Machine-learning estimates, not calculations

2H-WS₂, Sb(W)-Sc(W) by ML-estimated hybrid DFT (HSE06) => binding energy (positive means attraction) for Fermi energy at the conduction band edge -0.91 eV
hexagonal La2O3 [P-3m1], Si on O's site next to Zn on La's site by ML-predicted hybrid DFT (HSE06) => binding energy (positive means attraction) for neutral defects 3.81 eV
diamond cubic Si [Fd-3m], Pt on Si's site next to interstitial Ni by ML-hybrid DFT (HSE06) => binding energy (positive means attraction) for Fermi energy at mid-gap 0.53 eV
4H-SiC, Br(C)-Cᵢ by ML-hybrid DFT (HSE06) => binding energy (positive means attraction) for (Br(C)-Cᵢ)⁻¹ formed from Br(C)⁰ + Cᵢ⁻¹ 2.92 eV
wurtzite AlN [No. 186], W(Al)-Liᵢ by ML-hybrid DFT (HSE06) => binding energy (positive means attraction) for (W(Al)-Liᵢ)⁺³ formed from W(Al)⁺² + Liᵢ⁺¹ -0.93 eV
HfO₂ [No. 29], Lu(Hf)-Ta(Hf) by estimated hybrid DFT (HSE06) => binding energy (positive means attraction) for (Lu(Hf)-Ta(Hf))⁻¹ formed from Lu(Hf)⁻¹ + Ta(Hf)⁰ 0.1 eV
alpha-GaN, Ge(Ga)-Oᵢ by estimated hybrid DFT (HSE06) => binding energy (positive means attraction) for (Ge(Ga)-Oᵢ)⁺¹ formed from Ge(Ga)⁺¹ + Oᵢ⁰ 0.06 eV
InGaZnO4 [P2/m], Ag on Zn's site next to Sn on In's site, an ordered alloy by ML-hybrid DFT (HSE06) => binding energy (positive means attraction) for (Ag(Zn)-Sn(In))⁺¹ formed from Ag(Zn)⁰ + Sn(In)⁺¹ 0.07 eV
low quartz (SiO₂), C(O)-Li(Si) by ML-estimated hybrid DFT (HSE06) => binding energy (positive means attraction) for (C(O)-Li(Si))⁻³ formed from C(O)⁰ + Li(Si)⁻³ 0.01 eV
baddeleyite (ZrO₂), In(Zr)-Fᵢ by ML-estimated hybrid DFT (HSE06) => binding energy (positive means attraction) for Fermi level at the host's own trapped hole's level 0.88 eV
Cu₂O [No. 224], Si(Cu)-Crᵢ by ML-estimated hybrid DFT (HSE06) => binding energy (positive means attraction) for (Si(Cu)-Crᵢ)⁺¹ formed from Si(Cu)⁰ + Crᵢ⁺¹ 1.28 eV
MgO [No. 225], I(O)-Te(O) by ML-predicted hybrid DFT (HSE06) => binding energy (positive means attraction) for (I(O)-Te(O))⁺⁵ formed from I(O)⁺² + Te(O)⁺³ -0.42 eV